Estimates for ideal, clean interfaces

hexagonal Tb(10-11) grown on hexagonal Tm(0001) by estimated r²SCAN+rVV10 => work of separation 2.22 J/m²